Machine-learning estimates:

Within ML-r²SCAN+U, Mo4O7 in Fd-3m is found to have a maximum on-site magnetic moment of 1.53 μ_B.
Within ML-r²SCAN, WSnSb in Fddd is found to have a lowest bare plasma energy over all polarisations of 2.56 eV.